Estimated by a model fitted to DFT

With ML-estimated DFT-HSE06, we obtain for the Li_Ga–Sc_Ga pair in GaP a pairing energy for (Li_Ga–Sc_Ga)^{-1} from Li_Ga^{-1} + Sc_Ga^{0} (positive means attraction) of 0.08 eV. Calculations on the Ti_Al–H_i pair in rhombohedral LaAlO3 (space group No. 167) with ML-DFT-HSE06 yield a pairing energy for Fermi level at the conduction band minimum (positive means attraction) of 0.46 eV. With ML-estimated DFT-HSE06, we obtain for V_O-mediated Se_O diffusion in corundum Al2O3 (charge state -2) a migration barrier of 5.42 eV. Calculations on the Mg_Si–Sn_Si pair in β-Si3N4 (space group No. 176) with ML-estimated DFT-HSE06 (remark: shallow levels aren't counted) yield a transition level ε(+1/0) measured from the VBM of 0.07 eV.